Predictions of a model fitted to DFT for real and hypothetical materials (not simulated directly)

ML-r2SCAN meta-GGA predicts that Ti$_{4}$Al$_{2}$PdPt (P4/mmm, No. 123) has a maximum Drude plasma frequency of 3.92 eV.
ML-r2SCAN meta-GGA predicts that Rh$_{2}$PtZn$_{3}$ (Cmce, No. 64) has a maximum Drude plasma frequency of 6.02 eV.
ML-r2SCAN meta-GGA gives Ag$_{2}$Rh$_{3}$PtGe$_{4}$ (P-1, No. 2) a maximum Drude plasma frequency of 4.15 eV.
ML-r2SCAN meta-GGA gives Eu$_{3}$Ga$_{2}$As$_{4}$ (C2/c, No. 15) a maximum Drude plasma frequency of 0.53 eV.
ML-r2SCAN meta-GGA predicts that La$_{2}$YPd$_{3}$Ti$_{2}$ (P3m1, No. 156) has a maximum Drude plasma frequency of 3.30 eV.
ML-r2SCAN meta-GGA gives BaLaAg$_{4}$Sn$_{6}$ (P-3, No. 147) a maximum Drude plasma frequency of 3.63 eV.
ML-r2SCAN meta-GGA gives BaMg$_{2}$Co$_{3}$Tc$_{9}$H$_{8}$Rh (R3, No. 146) a maximum Drude plasma frequency of 2.00 eV.
ML-r2SCAN meta-GGA gives Ca8Sn (I4/mmm) a maximum Drude plasma frequency of 2.46 eV.